Predictions of a model fitted to DFT for possibly hypothetical materials

[ML-r²SCAN] amorphous Te66Fe34 oxide (remark: a learned potential made the glass): static k value = 19.5
[ML-r²SCAN] non-crystalline Hf0.86Si0.14O2 (remark: a learned potential made the glass): static k value = 16.4
[ML-r²SCAN] non-crystalline Ga0.48Zr0.45Hf0.07O1.76 (remark: a learned potential made the glass): static k value = 17.3
[ML-r²SCAN] non-crystalline Zn0.26Te0.39S0.35 (remark: a learned potential made the glass): static k value = 20.0